Estimates from a network trained on simulations

[ML-DFT-r2SCAN] orthorhombic Pu3Sc2Si3Pt (Amm2): predicted E_gap = 0.00 eV
[ML-DFT-r2SCAN] LaY3Lu4O12 (Pm): predicted E_gap = 4.85 eV
[ML-r2SCAN+rVV10] monoclinic La6SbP2Se3 (C2/m): predicted E_gap = 0.00 eV
[ML-DFT-r2SCAN] orthorhombic Al6Rh5Ti (Cmmm): predicted E_gap = 0.00 eV